This document contains no calculations or measurements, only machine-learned estimates of what each named method would give. Some random noise has been added.

Going by ML-r²SCAN+rVV10, the work of adhesion (energy per area to part the interface into relaxed surfaces, leaving the impurity where the energy is lower) for Au(001) in contact with rock salt-type NaCl(001) across an interface containing P at 0.78 monolayer coverage (remark: this method failed a lab check: a work of adhesion's change between two substrates) should be about 0.6 J m⁻².
Question: For Nb(110) on B-type pentoxide-type Nb2O5(111) with 4.0e14 O atoms per square centimetre between them (remark: this method failed a lab check: a work of adhesion's change between two substrates), what is the relaxed separation work (lower of the values for leaving the impurity on the film or on the substrate) in ML-r²SCAN+rVV10? Answer: 1.56 J m⁻².
At the ML-HSE06 level, the binding energy (positive if they attract) (between neutral defects) for interstitial vanadium complexed with bismuth substituting for oxygen in monoclinic HfO2 is about 2.6 eV.
If ML-HSE06 is used for a vacancy of Zn next to Mn on Zn's site in InGaZnO4 (P2/m, an ordered alloy), the resulting Eb (energy cost of separating the pair) for neutral pair from neutral constituents is 3.5 eV.
ML-r²SCAN predicts the segregation energy (energy change on moving the dopant from inside the semiconductor to its most stable interface site) for interstitial Cu at the interface of Pt on SiGe(110) (remark: an idealized interface) to be -1.9 eV.
The minimum segregation energy (interface minus semiconductor interior, at the most favourable site) that ML-r²SCAN assigns to the Al interstitial at an interface site in the a-Nb0.9Ti0.1O2.45/SiGe(001) stack (remark: an idealized interface; a learned potential made the glass) is about -5.8 eV.
The ML-r²SCAN+rVV10 value of the relaxed work of separation (cost per unit area of detaching the film, with the impurity on the more favourable face) for a layer of AgMg(110) on a substrate of wurtzite-type GaN(10-10) with 1.2e15 atoms/cm² of O sandwiched between them (remark: this method failed its lab check) is 0.88 J m⁻².
In this work, the solute segregation energy (energy with the dopant at its preferred interface site less that with it in the semiconductor) for one B atom in an interstitial position in the interfacial region of Zn/Si(110) (remark: an idealized interface) at the ML-r²SCAN level is about -2.4 eV.
What does ML-r²SCAN give for the film-substrate work of separation (including relaxation, with the impurity remaining on the surface where it is more stable) of the In(101)/MoSi-terminated A15-type Mo3Si(001) boundary decorated with B at 2.5 atoms per nm² (remark: not checked against measurements)? about 1.81 J m⁻².
The value we adopt for the ML-HSE06 pairing energy (neutral pair from neutral constituents, energy released on pairing) of As at the Si position neighboring an O interstitial defect (As_{Si}–O_{i}) in zinc-blende SiGe (chemically ordered alloy) is about 0.5 eV.
According to ML-HSE06, the binding energy E$_b$ for neutral pair from neutral constituents (energy released on pairing) for a defect pair of boron replacing germanium and carbon replacing silicon in zincblende Si$_{0.5}$Ge$_{0.5}$ (F-43m, ordered alloy structure) equals -0.7 eV.
The ML-HSE06 result for the E_bind (neutral pair from neutral constituents, isolated defects minus complex) of an Y-on-Ga substitution neighboring a Sn-on-Ga substitution in gallium phosphide is 0.50 eV.
If you need the interstitial binding energy (relative to the existing neutral cluster and a distant neutral interstitial, positive if bound) for the complex formed when Cl at an interstitial site joins a cluster of four C substituted next to a vacancy in Si-I, ML-HSE06 gives about 3.8 eV.
Next is the Ti(0001)/Ti-terminated Mn5Si3-type Ti5Si3(10-11) junction incorporating 12.3 atoms of C per square nanometre (remark: this method has passed no lab check, and failed one on pairs that react), where ML-r²SCAN+rVV10 puts the work of separation after relaxation at 3.8 J m⁻².
Turning to a-Y2O3 on Si(001) with Ge on the Si sublattice at the interface (remark: an idealized interface; a learned potential made the glass), the ML-r²SCAN interface segregation energy (referenced to the dopant inside the semiconductor, negative if the best interface site attracts it) amounts to about -0.6 eV.
[ML-HSE06] The incremental interstitial binding energy for diamond-cubic Ge (Fd-3m) containing Mn at an interstitial site attached to a single Se3V defect (remark: all defects neutral) is 1.5 eV.
According to ML-HSE06, the binding energy (positive if they attract) (between neutral defects) for an In–Ga defect pair (In_Ti–Ga_Ti) in rutile (TiO2) equals about 0.2 eV.
